1. β-AlInₓGa₁₋ₓO₃ (x = 0.25)/β-Ga₂O₃ heterojunction (substrate: β-Al₀.₇₅In₀.₂₅GaO₃(010)): an ML model of a dielectric-dependent hybrid + spin-orbit coupling (remark: this method failed a lab check) hole barrier from the first layer into the second -0.08 eV